Approximate values: calculated results with some random noise added.

Question: For the S-Ge pair (S_C–Ge_C) in carbon (Fd-3m, no. 227), what is the (2+/+) charge transition level above the VBM in approximate HSE06? Answer: about 1.87 eV.
Entry for the Y-Si pair (Y_Hf–Si_Hf) in o-hafnia (Pca21, no. 29) (remark: the host may rearrange around Si_Hf–Y_Hf(+1); the host may rearrange around Si_Hf–Y_Hf(+2)): approximate HSE06 (2+/+) charge transition level above the VBM = about 0.6 eV.
At the approximate r²SCAN level, the (0/2-) charge transition level above the VBM for the Y-Al pair (Y_Ti–Al_Ti) in anatase titania (I41/amd, no. 141) is 0.09 eV.
System: the Zr-Si pair (Zr_La–Si_La) in A-type lanthana (remark: the host may rearrange around Si_La–Zr_La(0)); functional: approximate PBE0; (2+/0) charge transition level above the VBM: 4.35 eV.
Going by approximate PBE0, the (2+/+) charge transition level above the VBM for Al on Hf's site next to a vacancy of O in HfZrO4 (Pc, an ordered alloy) should be 1.0 eV.
Our approximate HSE06 estimate of the (0/-) charge transition level above the VBM for the N-Al pair (N_C–Al_C) in cubic diamond (carbon) is 4.5 eV.
Density functional theory with approximate PBE0 puts the (2+/0) charge transition level above the VBM for interstitial O in monoclinic ZrO2 (P21/c) at about 0.9 eV.
For a system consisting of the S-Ca pair (S_O–Ca_Hf) in m-hafnia (remark: the host may rearrange around Ca_Hf–S_O(+6); Ca_Hf–S_O(+6) may not be converged; Ca_Hf–S_O(+4) may not be converged), the approximate PBE0 (6+/4+) charge transition level above the VBM is 0.58 eV.
Based on approximate r²SCAN, the (+/0) charge transition level above the VBM for O incorporated on the As sublattice in zinc blende aluminum arsenide (F-43m, no. 216) is estimated at about 1.2 eV.
For the Mg-Li pair (Mg_Al–Li_Al) in wurtzite aluminum nitride, the approximate PBE0 (-/2-) charge transition level above the VBM is about 1.99 eV.
Approximate r²SCAN predicts the (+/0) charge transition level above the VBM for the Ge-C pair (Ge_Al–C_O) in corundum (aluminum oxide) to be 2.22 eV.
Question: For the Ga-C pair (Ga_Al–C_Al) in α-aluminum oxide (remark: C_Al–Ga_Al(-1) has rearranged away from the named sites), what is the (+/-) charge transition level above the VBM in approximate r²SCAN? Answer: about 4.3 eV.
For the (-/2-) charge transition level above the VBM of B on C's site next to Ga on Si's site in 4H-SiC (P63mc), approximate HSE06 yields 1.7 eV.
Turning to the N-O pair (N_i–O_N) in wurtzite aluminum nitride (P63mc, no. 186) (remark: the host may rearrange around O_N–N_i(+1)), the approximate PBE0 (+/0) charge transition level above the VBM amounts to 1.9 eV.
